Within ML-r2SCAN, Fr3PdF5 in P4/mbm is found to have a minimum lattice thermal conductivity of 0.35 W/(m K).
Within ML-r2SCAN, Al2Er6Ho2Pd3Ti18 in #82 (remark: probably metallic, and in good metals electrons carry most of the heat) is found to have a minimum lattice thermal conductivity of 0.69 W/(m K).
Within ML-r2SCAN, Cu3GeRh4 in #123 (remark: probably metallic, and in good metals electrons carry most of the heat) is found to have a minimum lattice thermal conductivity of 1.1 W/(m K).
Within ML-r2SCAN, CoN3Nb8Sn4 in #164 (remark: probably metallic, and in good metals electrons carry most of the heat) is found to have a minimum lattice thermal conductivity of 1.0 W/(m K).
Within ML-r2SCAN, B4InMg in #191 (remark: probably metallic, and in good metals electrons carry most of the heat) is found to have a minimum lattice thermal conductivity of 2.0 W/(m K).
Ga2Se4Zn in #11 was studied in ML-r²SCAN+rVV10, where its minimum lattice thermal conductivity equals 0.48 W/(m K).
Within ML-r2SCAN, Al2NiRu4Tc in #1 (remark: probably metallic, and in good metals electrons carry most of the heat) is found to have a minimum lattice thermal conductivity of 1.4 W/(m K).
Within ML-r2SCAN, AlBi4In3 in #123 (remark: probably metallic, and in good metals electrons carry most of the heat) is found to have a minimum lattice thermal conductivity of 0.26 W/(m K).
Sc2CrAl3 in I-4 was studied in ML-r2SCAN (remark: probably metallic, and in good metals electrons carry most of the heat), where its minimum lattice thermal conductivity equals 1.3 W/(m K).
Cs2LiSe4Ta in #1 was studied in ML-r²SCAN+rVV10, where its minimum lattice thermal conductivity equals 0.25 W/(m K).
C14H12CuN8O2 in C2/c was studied in ML-r²SCAN+rVV10, where its minimum lattice thermal conductivity equals 0.9 W/(m K).
Within ML-r2SCAN, Pd6PtTa in #139 (remark: probably metallic, and in good metals electrons carry most of the heat) is found to have a minimum lattice thermal conductivity of 0.9 W/(m K).
Mg2(NO3)(OH)3 in P-62m was studied in ML-r2SCAN, where its minimum lattice thermal conductivity equals 1.6 W/(m K).
Pd5Pt6W in #71 was studied in ML-r2SCAN (remark: probably metallic, and in good metals electrons carry most of the heat), where its minimum lattice thermal conductivity equals 0.79 W/(m K).
Within ML-r2SCAN, As9Cu2Nb3 in #71 (remark: probably metallic, and in good metals electrons carry most of the heat) is found to have a minimum lattice thermal conductivity of 0.9 W/(m K).
Al2CoMg in #63 was studied in ML-r2SCAN (remark: probably metallic, and in good metals electrons carry most of the heat), where its minimum lattice thermal conductivity equals 1.3 W/(m K).